| formula | symmetry | functional | E$_f$ [eV per atom] |
|---|---|---|---|
| cubic Mg$_{15}$NiS$_{16}$ | Im$\bar{3}$m, cubic | ML-r2SCAN meta-GGA | -1.6 |
| orthorhombic Sc$_4$NiAu$_2$In | Imm2, orthorhombic | ML-r2SCAN meta-GGA | -0.6 |
| Sc4Ir2Ge | R-3m | ML-r2SCAN meta-GGA | -0.9 |
| Ca3Cu4Au4 | C2/m | ML-r2SCAN meta-GGA | -0.4 |